Machine-learning estimates, not calculations

Formula	Method	Remark	Ideal work of separation (W<sub>sep</sub>) [J/m²]
hexagonal Zr (10-10) on tetragonal CoPt (001)	estimated r2SCAN+rVV10	-	5.11
cubic ZnGa<sub>2</sub>O<sub>4</sub> (110) on orthorhombic NiFe<sub>2</sub>O<sub>4</sub> (100) [spinel (110)]	estimated r2SCAN+rVV10	-	4.16
TiO<sub>2</sub> (101) [I4<sub>1</sub>/amd] on tetragonal CaGeN<sub>2</sub> (110)	estimated r2SCAN+rVV10	-	1.17
cubic LaMg<sub>2</sub> (110) on monoclinic Ta<sub>2</sub>Se<sub>3</sub> (10-1)	estimated r2SCAN+rVV10	-	1.47
cubic ZrMo<sub>2</sub> (110) on hexagonal Hf<sub>5</sub>Ge<sub>3</sub> (10-10)	estimated r2SCAN+rVV10	-	5.4
hexagonal ZnO (11-20) on hexagonal MoSe<sub>2</sub> (0001)	estimated r2SCAN+rVV10	-	0.45
cubic Ta (110) on tetragonal AgAlTe<sub>2</sub> (110)	estimated r2SCAN+rVV10	this method failed a lab check: work of separation	2.19
hexagonal Cd (10-11) on tetragonal In (110)	estimated r2SCAN+rVV10	-	1.04